Learned estimates of DFT results for known or invented materials (not first-principles results).

crystal; symmetry; system; method; remark; result
crystalline W3Sc in contact with HfO2; -; -; ML-r2SCAN; "a learned potential made the glass; this method failed a lab check"; WF_eff 3.7 eV
Zr6Pd16Mg7; Fm-3m; (100) surface; ML-r2SCAN; -; workfunction 4.0 eV